Estimates, from a fitted model

# ML-estimated a-axis length [Å]; ML-estimated incompressibility [GPa]; ML-estimated thermal conductivity k [W/(m K)]; ML-estimated Debye temperature [kelvin]; ML-estimated volume per atom [Å³]
Cs2KSc0.9876Ti0.0124F6 [Fm-3m] is 9.60 34.7 1.18 264 19.35
Be2CdGeAs4 [I-4] is 5.806 75 5.9 347 19.91
Hg6F3N2 [Ia-3d] is 8.61 58 2.29 134 18.32
ZrGaAu [P-62m] is 4.744 135 6.7 316 18.17
LaFe5 [P6/mmm] is 5.608 93 12.2 313 15.58
H3C3NO6 [R-3c] is 9.89 15.8 1.78 313 9.95
Fe3Si0.25P0.75 [I-4] is 8.77 164 5.4 431 11.55
Sr3NiS6 [P6322] is 8.51 49.0 1.27 287 23.2
Sr2MgCl2O2 [I4/mmm] is 3.983 67 2.16 374 17.93
BaAlAuO3F2 [P-62c] is 5.698 74 2.31 293 14.46
Li0.072Na0.528Ba0.45Nb0.55Ti0.4O3 [Pm-3m] is 4.125 126 1.91 485 12.69
LuCoSeF [P4/nmm] is 3.831 102 2.68 259 15.96
Mn5Co12S12 [P6/mmm] is 6.33 92 4.43 352 14.65
Fe2OBi [I4/mmm] is 3.669 70 5.8 184 16.17
RuSi0.6W0.4 [P213] is 6.37 274 12.0 409 13.38
Cs4Mg3ZnF12 [R-3m] is 5.662 43.5 1.43 298 16.39
Cd3La2O5Cl2 [I4/mmm] is 4.091 81 2.06 289 17.24
LuCo4Al [P6/mmm] is 5.201 144 18.5 361 13.81
Mn(BiS2)2 [R-3m] is 5.050 37.1 1.12 189 24.2
Li2H4Co [I4/mmm] is 4.496 43.7 8.1 572 7.68
NaMoF4 [I4/mcm] is 6.32 47.3 2.22 328 13.47
Nb0.1752Ti0.7008Ni1.914Mo0.21 [P63/mmc] is 5.456 193 15.0 437 12.52
Cs2LiTbBr6 [Fm-3m] is 10.66 17.5 0.473 148 34.1
TbFe4Ge8 [I4/mmm] is 6.69 127 4.89 393 15.30